Properties predicted by machine learning for known or invented materials (not simulated directly):

CaLiPO<sub>4</sub> (Cmcm) by ML-r2SCAN → hole density of states mass 4 m_e
Mn<sub>3</sub>V<sub>3</sub>TePt (R3m) by ML-r2SCAN → unscreened plasma energy of free electrons 2.7 eV
Na2TlLaBr6 (P-3m1) by ML-r²SCAN+rVV10 shifted to the HSE06 gap → Abbe number 28
Ba3Pd2Ag7 (R-3m) by ML-r2SCAN → density 8.2 g/cm³